# Machine-learning estimates for possibly hypothetical materials

ML-r2SCAN meta-GGA run on AgLiSi2O4 [P-6m2, no. 187] finished: elastic constant (C12) = 85 GPa